Within ML-r²SCAN, AgScAs2 (P4/nmm) is found to have a bulk resistivity at room temperature of 21.9 μΩ·cm.
Within ML-r2SCAN+rVV10, a film of fergusonite PrNbO4(010) on trigonal CaZn2As2(10-11) (remark: this method failed a lab check) is found to have an interface separation energy of 0.62 J m⁻².